Estimates, from a fitted model

Columns: ML-estimated mean atomic volume [Å³/atom]; ML-estimated formation enthalpy [eV/atom]; ML-estimated shear modulus [GPa]; ML-estimated room-temperature thermal conductivity [W/mK]; ML-estimated bulk modulus K [GPa]
NaC$_{2}$O$_{4}$NH$_{6}$S$_{2}$: 11.18 -0.81 8.4 0.96 16.2
Li$_{2}$ZnSnO$_{4}$ [Pna2$_{1}$]: 11.56 -2.05 41.2 8.9 84
H$_{16}$CoP$_{2}$O$_{10}$: 9.03 -1.13 12.5 1.50 23.7
SrCa2H16I6O8: 16.21 -1.30 9.0 1.00 20.2
SrTi(TaO$_{4}$)$_{2}$ [C2/c]: 12.84 -3.23 72 1.72 121
Lu$_{2}$CuGe$_{4}$O$_{12}$: 13.01 -2.38 44.5 4.08 95
K2Fe3BrF16: 14.89 -2.18 13.8 1.40 21.9
Na$_{4}$CoGaO$_{5}$: 13.03 -1.79 28.8 2.35 67
Gd4Al8InN3O27: 12.05 -2.84 49.3 2.34 115
Bi$_{2}$Y$_{3}$HO$_{8}$: 14.06 -2.60 43.7 1.45 89
KSn3: 32.7 -0.25 11.2 6.5 23.2
Gd3O6Se4Tb2V: 17.75 -2.95 39.3 1.70 90
PbC2S2O6F6 [C2/c]: 14.24 -1.51 8.7 1.06 15.6
Ca$_{3.76}$Tm$_{0.24}$Bi$_{3}$ [I-43d]: 31.6 -0.96 20.3 0.72 41.9
TeSn$_{3}$Zn: 28.6 -0.19 18.4 13.4 41.8
SH$_{3}$Br: 17.34 -0.29 4.35 1.64 7.8